{"compound": "CdS/Hg0.625Mg0.375Se on GaSb(001)", "method": "ML-HSE06 with spin–orbit coupling", "remark": "this method failed a lab check", "hole barrier from the first layer into the second [eV]": -0.5}
{"compound": "ZnSSe (Se fraction 0.875)/In0.4375Ga0.5625As0.25P0.75, pseudomorphic on AlAs(001)", "method": "ML-HSE06 with spin–orbit coupling", "remark": "this method failed a lab check", "hole barrier from the first layer into the second [eV]": -0.6}
{"compound": "Al0.75Ga0.25As0.4375P0.5625/GaAs0.3125P0.6875 on InP(001)", "method": "ML-HSE06 with spin–orbit coupling", "remark": "this method failed a lab check", "hole barrier from the first layer into the second [eV]": -0.4}
{"compound": "GaAsSb (Sb fraction 0.6875)/InP, pseudomorphic on In0.81Al0.19As(001)", "method": "ML-HSE06 with spin–orbit coupling", "remark": "this method failed a lab check", "hole barrier from the first layer into the second [eV]": 0.8}
{"compound": "In0.375Al0.625As0.5625Sb0.4375/Al0.0625Ga0.9375As0.875Sb0.125, pseudomorphic on GaSb(001)", "method": "ML-HSE06 with spin–orbit coupling", "remark": "this method failed a lab check", "hole barrier from the first layer into the second [eV]": -0.3}
{"compound": "SiGe (Ge fraction 0.5)/SiSn (Sn fraction 0.03125), pseudomorphic on Ge(110)", "method": "ML-HSE06 with spin–orbit coupling", "remark": "this method failed a lab check", "hole barrier from the first layer into the second [eV]": 0.2}
{"compound": "ZnCdSe (Zn fraction 0.4375)/In0.125Al0.375Ga0.5As0.1875Sb0.8125, pseudomorphic on InP(001)", "method": "ML-HSE06 with spin–orbit coupling", "remark": "this method failed a lab check", "hole barrier from the first layer into the second [eV]": -1.5}
{"compound": "In0.0625Al0.3125Ga0.625N/AlGaN (Al fraction 0.5625), pseudomorphic on ZnO(0001)", "method": "ML-HSE06 with spin–orbit coupling", "remark": "this method failed a lab check", "hole barrier from the first layer into the second [eV]": 0.1}
{"compound": "Al0.25Ga0.75As0.5P0.5/GaAsP (P fraction 0.5625), pseudomorphic on GaAs(001)", "method": "ML-HSE06 with spin–orbit coupling", "remark": "this method failed a lab check", "hole barrier from the first layer into the second [eV]": -0.1}
{"compound": "Ge/In0.25Al0.3125Ga0.4375As, pseudomorphic on GaAs0.625Sb0.375(001)", "method": "ML-HSE06 with spin–orbit coupling", "remark": "this method failed a lab check", "hole barrier from the first layer into the second [eV]": 0.8}
{"compound": "In0.625Al0.0625Ga0.3125Sb/InAlAs (In fraction 0.3125), pseudomorphic on In0.75Al0.25As(001)", "method": "ML-HSE06 with spin–orbit coupling", "remark": "this method failed a lab check", "hole barrier from the first layer into the second [eV]": 1.1}
{"compound": "ZnS0.4375Se0.5625/GaP0.75Sb0.25 on GaAs(001)", "method": "ML-HSE06 with spin–orbit coupling", "remark": "this method failed a lab check", "hole barrier from the first layer into the second [eV]": -1.1}
{"compound": "Al0.25Ga0.75As0.3125P0.6875/Al0.3125Ga0.6875As0.5P0.5, pseudomorphic on AlP(110)", "method": "ML-HSE06 with spin–orbit coupling", "remark": "this method failed a lab check", "hole barrier from the first layer into the second [eV]": -0.1}
{"compound": "In0.4375Al0.125Ga0.4375As/InAlAs (In fraction 0.3125), pseudomorphic on InP(110)", "method": "ML-HSE06 with spin–orbit coupling", "remark": "this method failed a lab check", "hole barrier from the first layer into the second [eV]": 0.2}
{"compound": "AlGaN (Al fraction 0.75)/In0.125Al0.8125Ga0.0625N, pseudomorphic on GaN(0001)", "method": "ML-HSE06 with spin–orbit coupling", "remark": "this method failed a lab check", "hole barrier from the first layer into the second [eV]": 0.0}
{"compound": "InGaP (In fraction 0.6875)/GeSn (Sn fraction 0.09375), pseudomorphic on Si0.9375Ge0.0625(001)", "method": "ML-HSE06 with spin–orbit coupling", "remark": "this method failed a lab check", "hole barrier from the first layer into the second [eV]": -1.1}
{"compound": "MgZnO (Mg fraction 0.0625)/InAlN (In fraction 0.1875), pseudomorphic on GaN(0001)", "method": "ML-HSE06 with spin–orbit coupling", "remark": "this method failed a lab check", "hole barrier from the first layer into the second [eV]": 0.4}
{"compound": "InPSb (Sb fraction 0.375)/In0.25Al0.75As0.4375Sb0.5625, pseudomorphic on GaSb(001)", "method": "ML-HSE06 with spin–orbit coupling", "remark": "this method failed a lab check", "hole barrier from the first layer into the second [eV]": 0.1}
{"compound": "SiGe (Ge fraction 0.21875)/Si, pseudomorphic on Ge(110)", "method": "ML-HSE06 with spin–orbit coupling", "remark": "this method failed a lab check", "hole barrier from the first layer into the second [eV]": 0.1}
{"compound": "In0.125Al0.0625Ga0.8125Sb/GaAsSb (Sb fraction 0.9375), pseudomorphic on GaSb(110)", "method": "ML-HSE06 with spin–orbit coupling", "remark": "this method failed a lab check", "hole barrier from the first layer into the second [eV]": 0.1}
{"compound": "AlGaP (Al fraction 0.3125)/AlAsP (P fraction 0.25), pseudomorphic on AlAs0.8125Sb0.1875(001)", "method": "ML-HSE06 with spin–orbit coupling", "remark": "this method failed a lab check", "hole barrier from the first layer into the second [eV]": 0.2}
{"compound": "GaP/In0.0625Al0.3125Ga0.625P on GaP(001)", "method": "ML-HSE06 with spin–orbit coupling", "remark": "this method failed a lab check", "hole barrier from the first layer into the second [eV]": 0.1}
{"compound": "AlGaSb (Al fraction 0.125)/AlGaSb (Al fraction 0.875), pseudomorphic on GaP0.75Sb0.25(001)", "method": "ML-HSE06 with spin–orbit coupling", "remark": "this method failed a lab check", "hole barrier from the first layer into the second [eV]": 0.4}
{"compound": "Ge/SiGe (Ge fraction 0.84375), pseudomorphic on Ge(110)", "method": "ML-HSE06 with spin–orbit coupling", "remark": "this method failed a lab check", "hole barrier from the first layer into the second [eV]": 0.1}
{"compound": "In0.25Al0.75P/Si0.28125Ge0.71875 on Al0.25Ga0.75P(001)", "method": "ML-HSE06 with spin–orbit coupling", "remark": "this method failed a lab check", "hole barrier from the first layer into the second [eV]": -1.3}
{"compound": "In0.3125Ga0.6875As0.75Sb0.25/Al0.125Ga0.875As0.125Sb0.875, pseudomorphic on AlAs0.55Sb0.45(001)", "method": "ML-HSE06 with spin–orbit coupling", "remark": "this method failed a lab check", "hole barrier from the first layer into the second [eV]": -0.4}
{"compound": "In0.0625Al0.625Ga0.3125As0.875Sb0.125/InAlAs (In fraction 0.625), pseudomorphic on InP(001)", "method": "ML-HSE06 with spin–orbit coupling", "remark": "this method failed a lab check", "hole barrier from the first layer into the second [eV]": 0.1}
{"compound": "ZnCdSe (Zn fraction 0.4375)/Al0.4375Ga0.5625As0.25Sb0.75, pseudomorphic on InAs(110)", "method": "ML-HSE06 with spin–orbit coupling", "remark": "this method failed a lab check", "hole barrier from the first layer into the second [eV]": -1.2}
{"compound": "InGaSb (In fraction 0.0625)/InAlAs (In fraction 0.5625), pseudomorphic on GaSb(001)", "method": "ML-HSE06 with spin–orbit coupling", "remark": "this method failed a lab check", "hole barrier from the first layer into the second [eV]": 0.7}
{"compound": "In0.5Al0.375Ga0.125As/In0.1875Al0.8125As0.1875Sb0.8125 on GaSb(001)", "method": "ML-HSE06 with spin–orbit coupling", "remark": "this method failed a lab check", "hole barrier from the first layer into the second [eV]": -0.2}
{"compound": "In0.0625Al0.9375As0.25Sb0.75/InAlAs (In fraction 0.5625), pseudomorphic on InP(001)", "method": "ML-HSE06 with spin–orbit coupling", "remark": "this method failed a lab check", "hole barrier from the first layer into the second [eV]": 0.6}
{"compound": "In0.125Al0.875As0.25Sb0.75/InGaSb (In fraction 0.3125), pseudomorphic on InP(001)", "method": "ML-HSE06 with spin–orbit coupling", "remark": "this method failed a lab check", "hole barrier from the first layer into the second [eV]": -0.7}